Estimates, from a fitted model

Columns: ML-estimated mean atomic volume [Å^3]; ML-estimated melting point [K]
EuSm2BaO5 = 16.35, 2300
Nb4SnS8Pb4O32 = 13.95, 1000
LaSO4Cl = 15.53, 1200
Lu2SeBr10 = 33.5, 670
CoH7C6N2FO3 = 10.07, 560
Cs3Ag20Te13 = 27.0, 1100
Li3Ca2C6N6O6F = 10.66, 830
Bi2SeIClO8 = 16.34, 860
Nb2MnO5 = 11.85, 1700
C6H6O2N2SI2 = 14.11, 530
Rb4Mn0.1Zn6.9As7 = 24.6, 1200
Al2CaH13Sb3 = 14.92, 500
VCoAs = 12.86, 1500
C2H8HgI2N4O2 = 14.34, 510
Cr2GeO5 = 10.64, 2200
Yb3Cu2Al7 = 18.59, 1300
CuNb2Na3Se12 = 25.2, 880
Nb8Li3Na3P5C35 = 12.30, 1600
Mg3BaSb8Se4O24 = 15.12, 1300
TlSbTe0.4S1.6 = 27.6, 790
PtN2O6 = 12.94, 540
Y2WN2 = 15.24, 2300
V7La13S16O15 = 17.39, 1900
Ca0.95Dy0.05Ti0.82Al0.18SiO5 = 11.50, 1700